Output of a DFT surrogate for materials that may not exist (not first-principles results).

Calculations on LiN₃H₈ (P2₁/m) with ML-r2SCAN+rVV10 shifted to the HSE06 gap yield a Abbe number of 42.7.

With ML-r2SCAN+rVV10 shifted to the HSE06 gap, we obtain for UBr₃F (C2/m) a Abbe number of 18.4.

With ML-r2SCAN, we obtain for UHgO₄ (Cmmm) a highest polar longitudinal frequency of 814 cm-1.

Calculations on BaCu₂Rb₃F₉ (P3̄m1) with ML-r2SCAN yield a spin polarisation at Fermi level of -100 %.

With ML-r2SCAN, we obtain for K4BiRu11B8 (C2/m) a size of the spin polarisation at Fermi level of 4.5 %.

Calculations on a RhO₂ contact to Cd₂SeTe(110) with ML-r2SCAN with HSE06 band edges (remark: this method failed a lab check) yield a hole barrier of 0.65 eV.

Calculations on Zn₄Ca₄N (I4/mmm) with ML-r2SCAN yield an elastic constant (C44) of 29.6 GPa.

Calculations on Zn2BiRh2Al7 (P63/m) with ML-r2SCAN yield a mean interband ε2 from 800 to 2500 nm of 44.4.

With ML-r2SCAN, we obtain for Rh₃NiTi₈ (P4/mmm) a rms Fermi velocity of 3.71 ×10⁵ m/s.

With ML-r2SCAN, we obtain for V5Ni2Al4 (Pbam) a resistivity times mean free path of 23.6 ×10⁻¹⁶ Ω m².

Calculations on GaZnMo₄C₂ (P6̄m2) with ML-r2SCAN yield a colour CIELAB (L*) of 74.4.

With ML-r2SCAN, we obtain for CaRh2In9 (P6/mmm) a resistivity times mean free path along worst axis of 34.3 ×10⁻¹⁶ Ω m².

Calculations on Ba9SrZnGa4Hg3 (P4/mmm) with ML-r2SCAN yield an elastic constant (C33) of 35 GPa.

Calculations on BaB₄O₆F₂ (P1̄) with ML-r2SCAN yield a total infrared intensity of 10242 km/mol.

With ML-r2SCAN, we obtain for Pt₉RuMg₂ (P4/mmm) an estimated band gap with spin-orbit coupling of 0.00 eV.

With ML-r2SCAN+rVV10, we obtain for Al₄GeSb₂S (I4̄2m) a hole mass (in the ab plane) of 0.41 m_e.